Machine-learning estimates, not calculations

## HfZrO4 (HZO) (#7), substitutional In on the Zr site next to substitutional Ti on the Hf site, an ordered alloy
ML-estimated HSE06 results
binding energy (positive if they attract) (In_Zr(0) + Ti_Hf(0) → In_Zr–Ti_Hf(0)): 0.2 eV

## diamond cubic Si (Fd-3m), interstitial F next to interstitial Li
ML-predicted HSE06 results
binding energy (positive if they attract) (between neutral defects): 1.57 eV

## alpha-tin monoxide, substitutional Mg on the Sn site next to an O monovacancy
estimated HSE06 results
binding energy (positive if they attract) (Mg_Sn(0) + v_O(0) → Mg_Sn–v_O(0)): 0.72 eV

## zinc-blende InP (F-43m), Mg on In's site next to Ta on In's site
ML-predicted HSE06 results
binding energy (positive if they attract) (Mg_In(-1) + Ta_In(+2) → Mg_In–Ta_In(+1)): 0.55 eV

## quartz-type germanium dioxide, substitutional Zn on the Ge site next to a Be interstitial defect
ML-HSE06 results
remark: shallow levels aren't counted
transition level below conduction band (+2/+1): 5.21 eV

## BN (boron nitride) (#216), substitutional Sr on the B site next to substitutional Sr on the B site
estimated HSE06 results
remark: shallow levels aren't counted
transition level below conduction band (0/-1): 3.79 eV

## 2H-MoS2 (P63/mmc), W on Mo's site next to interstitial Be
ML-HSE06 results
binding energy (positive if they attract) (W_Mo(0) + Be_i(+1) → W_Mo–Be_i(+1)): -0.03 eV

## alpha-quartz SiO2 (P3221), O on Si's site next to a vacancy of O
ML-predicted HSE06 results
remark: shallow levels aren't counted
transition level above valence band (-1/-2): 6.33 eV